Output of a DFT surrogate for real and hypothetical materials

We ran ML-HSE06 on NiMgAs2O7 [P31] and found that its estimated E_gap is 4.48 eV. We ran ML-GW (G0W0 from r2SCAN) on HfI2 [P63/mmc] and found that its estimated E_gap is 0.93 eV. When Sn5La12S28 [C2/m] is calculated with ML-DD-r2SCANH with spin-orbit coupling, the estimated E_gap is 2.54 eV. We ran ML-HSE06 on SrBaGeS4 [P21/m] and found that its estimated E_gap is 3.44 eV. We ran ML-HSE06 on Pd3Rh4Ru2 [C2/m] and found that its estimated E_gap is 0.00 eV. We ran ML-HSE06 on KScO2 [P4/nmm] and found that its estimated E_gap is 5.28 eV. When C6H6CrN4S2 [P212121] is calculated with ML-DD-RSH-CAM with spin-orbit coupling, the estimated E_gap is 4.32 eV. We ran ML-HSE06 on Cr2BiNaO8 [Pmm2] and found that its estimated E_gap is 3.17 eV. When GeSe2O8 [P-3] is calculated with ML-G0W0 with spin-orbit coupling, the estimated E_gap is 5.63 eV. When K2CdI2 [C2/m] is calculated with ML-HSE06, the estimated E_gap is 2.14 eV. When RhInAl4O9 [P-1] is calculated with ML-HSE06, the estimated E_gap is 3.83 eV. We ran ML-HSE06 on Ag2Ba2TeS2 [C2/m] and found that its estimated E_gap is 1.90 eV.